orthorhombic PtCo5 in Cmmm was studied in ML-r²SCAN, where its absorption of a small sphere in water (400 to 700 nm) equals 13.1 μm²/μm³.
rhombohedral RbSn2(AsO4)3 in R-3c was studied in ML-r²SCAN + SOC, where its r2SCAN gap with the coupling equals 3.07 eV.